Neural-network predictions (not calculations).

With ML-DFT (r2SCAN), we obtain for La2PmTaO7 (C222_1) a hole effective mass of 2.63 m0.

With ML-r2SCAN+rVV10, we obtain for Zr3CuBr7 (P3m1) a hole effective mass of 3.6 m0.

Calculations on H7Se9S3 (R-3c) with ML-r2SCAN+rVV10 yield a hole effective mass of 3.4 m0.

Calculations on NaGaAlSbO6 (Pna2_1) with ML-r2SCAN+rVV10, averaged at 300 K yield an average effective mass of holes of 8.2 m0.

Calculations on C12H10SnN8 (P-1) with ML-r2SCAN+rVV10 yield a hole effective mass of 6.2 m0.

Calculations on LiNiF4 (P21/c) with ML-r2SCAN+U yield a hole effective mass of 5.1 m0.

With ML-DFT (r2SCAN), we obtain for CaIrF6·2H2O (P2_1/c) a hole effective mass of 16.3 m0.

Calculations on Au2TeBr3 (P-1) with ML-r2SCAN+rVV10 yield a hole effective mass of 0.88 m0.

Calculations on Na3In2RhO6 (C2/m) with ML-DFT (r2SCAN) yield a hole effective mass of 6.3 m0.

With ML-r2SCAN+rVV10, we obtain for BaZr(BO3)2 (R-3c) a hole effective mass of 2.08 m0.

With ML-r2SCAN+rVV10, we obtain for FrIBr2 (R-3m) a hole effective mass of 2.09 m0.

With ML-r2SCAN+U, we obtain for Pr4As5Si4O22 (P-1) a hole effective mass of 10.6 m0.

With ML-r2SCAN+rVV10, we obtain for C11H17N5O5 (C2) a hole effective mass of 8.6 m0.

With ML-r2SCAN+U, we obtain for InVO3 (C2) a hole effective mass of 4.7 m0.

With ML-r2SCAN+U, we obtain for Ni2Ge(P2O7)2 (P-1) a hole effective mass of 10.0 m0.

Calculations on ordered K0.4Rb0.6Tl5O8 (C2/m) with ML-DFT (r2SCAN) yield a hole effective mass of 3.9 m0.